Learned estimates of DFT results for real and hypothetical materials (not first-principles results):

Crystal, Theory, Interfacial energy [J/m^2]
CuAl2 contact to Ge(001), ML-r²SCAN, 0.93
TiPdGe contact to GaAs(001), ML-r²SCAN, 0.79
NbNi3 on CdS(10-10), ML-r²SCAN, 0.85
ScRu contact to AlSb(001), ML-r²SCAN, -0.26
MgCu2 contact to InAlP2(110), ML-r²SCAN, 0.45
LaB6 contact to CdSe(0001), ML-r²SCAN, 0.18
TaC contact to CdS(0001), ML-r²SCAN, 0.23
ZrSi on Ge(001), ML-r²SCAN, 0.89
VPt contact to CdSe(10-10), ML-r²SCAN, 1.07
GdSi2 contact to 3C-SiC(110), ML-r²SCAN, 1.83
TaGe2 contact to BeTe(001), ML-r²SCAN, 1.31
LaRu2 contact to InAs(110), ML-r²SCAN, -1.33
Zr2Si on InGaAs2(001), ML-r²SCAN, -0.02
CuAl2 contact to AlSb(001), ML-r²SCAN, 0.99
Hf3Rh5 contact to SiGe(110), ML-r²SCAN, 0.33
TiAl3 contact to GaP(001), ML-r²SCAN, 0.82
Ti2Pd3 contact to diamond(111), ML-r²SCAN, 2.87
YPb2 contact to SiGe(001), ML-r²SCAN, 0.24
TaMoN on InAlP2(001), ML-r²SCAN, 0.26
Ti2AlC contact to AlSb(110), ML-r²SCAN, 0.72
YPt2 contact to InAlAs2(001), ML-r²SCAN, 0.37
α-FeSi2 contact to β-Ga2O3(100), ML-r²SCAN, -0.31
NbSn2 contact to Si(111), ML-r²SCAN, 0.92
Pt3In contact to Si(111), ML-r²SCAN, -1.21
Ni2B contact to Si(001), ML-r²SCAN, 0.47
"RuO2 contact to Si(001), with H segregated at the interface", ML-r²SCAN, -4.20
Li contact to ZnO(0001), ML-r²SCAN, -6.66
ScRe2 on InGaAs2(001), ML-r²SCAN, 0.18
YGe contact to AlN(000-1), ML-r²SCAN, 1.82
PdH contact to O-terminated diamond(001), ML-r²SCAN, -2.23
PdSn on GaAs(001), ML-r²SCAN, 0.92
Yb contact to Ge(001), ML-r²SCAN, -1.82